Calculated results with some random noise added

| formula | symmetry | case | theory | remark | energy barrier for migration along [0 0 1] [eV] |
|---|---|---|---|---|---|
| hafnium oxide | P2₁/c, #14 | vacancy-mediated aluminum diffusion on the hafnium sublattice, monoclinic, 5- charge state | approximate DFT (r2SCAN) | The guest and the vacancy have formal charges of one sign, so they may repel, and be kept together only by the definition | 2.42 |